Surrogate-model predictions

With estimated HSE06, we obtain for the first-neighbour pair formed by S substituting for C and P substituting for Si in 3C-SiC a binding energy for E_F pinned at the conduction band's bottom of -0.18 eV. With ML-HSE06, we obtain for a vacancy of Ga next to interstitial Li in wurtzite GaN in P63mc (remark: shallow levels aren't counted) an energy of the 0/-1 transition above the valence band top of 1.05 eV. Calculations on Pd on interstitial sites with charge +4 in HfO2 in Pca21 (polar orthorhombic) with ML-r2SCAN yield a migration energy of 2.94 eV. Calculations on a lutetium atom occupying an aluminum site next to a vacant aluminum site in alpha-Al2O3 in R-3c with ML-HSE06 yield a binding energy for Lu_Al(+1) + v_Al(+2) → Lu_Al–v_Al(+3) of 0.35 eV.